Si0.45Al0.29Ti0.26Ox glass
functional: ML-HSE06
remark: a learned potential made the glass
predicted bandgap energy with band tails included: 4.42 eV

Si-Y-Al-O-N glass (cation ratio Si:Y:Al = 68:22:10, N/(N+O) = 0.31)
functional: ML-HSE06
remark: a learned potential made the glass
predicted bandgap energy with band tails included: 4.60 eV

amorphous Si9S13Te78
functional: ML-HSE06
remark: a learned potential made the glass
predicted band gap excluding tail states: 1.35 eV

Si–As–S glass (20 at.% Si, 34 at.% As and 46 at.% S)
functional: ML-r²SCAN+D3
remark: a learned potential made the glass
predicted band gap excluding tail states: 2.15 eV